Properties predicted by machine learning for materials that may not exist (not first-principles results):

Compound & Functional & Remark & Formation energy per atom [eV atom⁻¹] \\
\hline
amorphous silicon aluminum calcium boron oxynitride (Al/(Si+Al+Ca+B) = 0.14, Ca/(Si+Al+Ca+B) = 0.1, B/(Si+Al+Ca+B) = 0.07, N/(N+O) = 0.28) & ML-r2SCAN+rVV10 & a learned potential made the glass & -2.43 \\
a-W0.04As0.65Te0.31 & ML-r2SCAN+rVV10 & a learned potential made the glass & 0.11 \\
a-Mo0.74Pb0.03N0.23 & ML-r²SCAN & a learned potential made the glass & 0.05 \\
a-Ge0.39Zn0.38Ti0.12Al0.11O1.56 & ML-r2SCAN+rVV10 & a learned potential made the glass & -2.05 \\
amorphous Mo71W21La4Ta4 oxide & ML-r2SCAN+rVV10 & a learned potential made the glass & -2.31 \\
a-Al0.32Zn0.26Sn0.24Zr0.18O1.58 & ML-r2SCAN+rVV10 & a learned potential made the glass & -2.55 \\
amorphous Al36B29Si21La14 oxide & ML-r2SCAN+rVV10 & a learned potential made the glass & -3.07 \\
a-Si0.3N0.37O0.06H0.27 (density 2.686 g/cm³) & ML-r2SCAN+rVV10 & a learned potential made the glass & -0.92 \\
amorphous Si92La4Al4 oxynitride with 69% N & ML-r2SCAN+rVV10 & a learned potential made the glass & -1.63 \\
a-Bi0.77Al0.23O1.5 & ML-r2SCAN+rVV10 & a learned potential made the glass & -1.72 \\
a-Si–C (59 at.% Si and 41 at.% C, density 2.411 g/cm³) & ML-r2SCAN+rVV10 & a learned potential made the glass & 0.31 \\
a-B0.56P0.21Si0.14Mg0.09O1.74 & ML-r2SCAN+rVV10 & a learned potential made the glass & -2.57 \\
a-Sn0.43In0.37Ga0.2Ox & ML-r2SCAN+rVV10 & a learned potential made the glass & -1.81 \\
amorphous Zn49In41Mg10 oxide & ML-r2SCAN+rVV10 & a learned potential made the glass & -1.75 \\
amorphous As34Ca15Se51 & ML-r2SCAN+rVV10 & a learned potential made the glass & -0.41 \\
a-Zn0.75Sn0.21In0.04Ox & ML-r2SCAN+rVV10 & a learned potential made the glass & -1.62 \\